Compound; Symmetry; Theory; me* [m_e]
monoclinic UBa2Cs3Se6; C2/m; ML-r²SCAN+rVV10; 7